1L Sb2Te3 in contact with Sc(0001)
functional: ML-r2SCAN+rVV10 with HSE06 band edges
remark: this method failed a lab check
n-type Schottky barrier: -0.2 eV

monoclinic MgCd16Be7O24 (Pm, no. 6), (11-2) face
functional: ML-DFT-r2SCAN
ionization potential: 5.8 eV

tetragonal Sr3Ti2O7(001) covered by cubic PbTe(100)
functional: ML-r2SCAN+rVV10
remark: this method failed a lab check
work of separation: 0.5 J/m²

orthorhombic LaSbO4 (Pca2_1, no. 29)
functional: ML-r2SCAN+U and HSE06
optical dielectric constant: 3.9

trigonal AgAuSc2O4 (P-3m1, no. 164)
functional: ML-DFT-r2SCAN
optical dielectric constant: 6.0

rhombohedral Sr8Ga4Fe3Ge2 (R3, no. 146)
functional: ML-DFT-PBEsol
electron-phonon resistivity at 300 K: 201 μΩ cm

trigonal RbScCr2O8 (P-3m1, no. 164)
functional: ML-r2SCAN+U
predicted band-gap energy: 2.7 eV

cubic SrO(100) covered by monoclinic MgWO4(010)
functional: ML-r2SCAN+rVV10
remark: this method failed a lab check
work of separation: 0.8 J/m²